Estimates from a network trained on simulations for known or invented materials

bilayer Zr2PS2 by ML-r2SCAN+rVV10 (remark: this method failed a lab check) -> interlayer separation energy 0.33 J/m^2
Ga2Na2SiS6 in Fdd2 by ML-r2SCAN+rVV10 -> εs 8
β-AlGaO3/β-Al0.25In0.25Ga1.5O3 on β-In0.25Ga1.75O3(001) by an ML model of a dielectric-dependent hybrid+SOC (remark: this method failed a lab check) -> valence band offset of β-AlGaO3 with respect to β-Al0.25In0.25Ga1.5O3 -0.1 eV
SrSe in Fm-3m, interstitial Sr by ML-hybrid DFT (HSE06) (remark: further charges may be stable) -> (1+/0) defect level above the top of the valence band 3.0 eV
Ru3W on amorphous SiO2 by ML-DFT (r2SCAN) (remark: a learned potential made the glass; this method failed a lab check) -> EWF 4.3 eV
Sc3AuPt2 in P-3m1 by ML-DFT (r2SCAN) -> free-carrier plasma frequency 5.5 eV
Cd2O2H2ClF in Pmc21 by ML-r2SCAN+rVV10 -> estimated band gap Eg 2.7 eV
platinum(110) (Fm-3m) contact to potassium manganese fluoride (100) (Pm-3m) by ML-r2SCAN+rVV10 with HSE06 band edges (remark: this method failed a lab check) -> n-type Schottky barrier height 3.6 eV
Mg4B6O13 in I-43m by ML-DFT (r2SCAN) -> εs 6.4
SnMg2Ag3S6 in C2/m by ML-r2SCAN+rVV10 -> rigidity modulus 28 GPa
amorphous SiO2/HfO2 with an oxide layer of 75% Nd and 25% Ga by ML-DFT (r2SCAN) (remark: a learned potential made the glass; this method failed a lab check; the HfO2 is largely crystalline) -> threshold voltage shift -0.46 V
amorphous Si67La19Hf14 oxide by ML-r2SCAN+rVV10 (remark: a learned potential made the glass) -> formation energy -3.2 eV/atom